A machine-learned model estimated all of the following values to approximate the stated functional; they are not calculations or measurements. Some random noise has been added.

In the case of Si containing one Hf atom in an interstitial position attached to the vacancy-dopant cluster As4V, the sequential binding energy (energy with which the preformed neutral cluster holds one further neutral interstitial) from ML-HSE06 is 1.4 eV.
At the ML-r2SCAN+rVV10 level, the relaxed interfacial work of separation for Pb(001) bonded to Fe2P-type Pd2Si(10-11) with 1 ML of N in between (remark: this method has passed no lab check, and failed one on pairs that react) is 1.61 J/m².
Evaluating the pairwise binding energy for a single Ta interstitial and the Ta-on-Ga substitution on neighbouring sites in InGaZnO4 (P2/m) (remark: all defects neutral) with ML-HSE06 gives about -0.77 eV.
Next is one Cu atom in an interstitial position with Mn at an interstitial site as its nearest neighbour in bulk 2H-WSe2, where ML-HSE06 puts the defect-pair binding energy (all species neutral, positive for attraction) at about 0.1 eV.
The value we adopt for the ML-r2SCAN segregation energy (final minus initial energy as the dopant leaves the semiconductor interior for the best interface site) of the Sb_Si substitutional defect at the boundary between Si(110) and a film of SrGe (relaxed from COD 2311053) (remark: an idealized interface) is -1.5 eV.
Checked the ML-HSE06 trap binding energy (last interstitial only, all species neutral, positive if trapped) for the defect in silicon made by adding a single Nb interstitial to a vacancy whose nearest neighbours include four P and got 1.7 eV.
Next is Pd(001) on Y2O3(110) (bixbyite structure) with an amount of O equivalent to 0.20 ML trapped beneath the film (remark: this method failed a lab check: a work of adhesion's change between two substrates), where ML-r2SCAN+rVV10 puts the relaxed adhesion energy (work per area to split the interface, minimized over which surface keeps the impurity) at 1.77 J/m².
The predicted binding energy (cost of moving the two defects far apart, all species neutral) for a complex of Sb at a site normally held by Ga and the Ta_i defect at nearest-neighbour separation in GaP (F-43m), using ML-HSE06, is about 1.00 eV.
For InGaAs2 (P-4m2) containing an extra O atom between lattice sites and a single Ni atom replacing Ga as nearest neighbours, the pair binding energy (neutral charge states, negative if unbound) expected from ML-HSE06 is about 0.3 eV.
The ML-HSE06 functional places the defect binding energy (pair and separate parts all uncharged, positive means bound) for the first-neighbour pair formed by W on the Ge sublattice and Be on the Si sublattice in SiGe, ordered as zinc blende (the real alloy is random) at 0.26 eV.
Q: What is the ML-r2SCAN bulk-to-interface segregation energy for an extra Ti atom between lattice sites sitting between the Pd film and the Ge(001) surface (remark: an idealized interface)? A: about -2.1 eV.
According to ML-HSE06, the pair binding energy (neutral charge states, negative if unbound) for the first-neighbour pair formed by Sc at an interstitial site and the Hf_Si substitutional defect in SiGe, ordered as zinc blende (the real alloy is random) equals about 2.1 eV.
Going by ML-r2SCAN, the film-substrate work of separation (including relaxation, with the impurity remaining on the surface where it is more stable) for CuPd(110) on HfO2(101) (tetragonal zirconia structure) with F at 3.3 atoms per nm² where the two meet (remark: not checked against measurements) should be 0.8 J/m².
At the ML-r2SCAN+rVV10 level, the work of separation (relaxed separated slabs minus the joined interface, per unit area, with the impurity on its preferred side) for the Rh(001)/spinel-type ZnAl2O4(001) boundary decorated with 4.6e14 atoms/cm² of Cl (remark: this method failed a lab check: a work of adhesion's change between two substrates) is about 0.5 J/m².
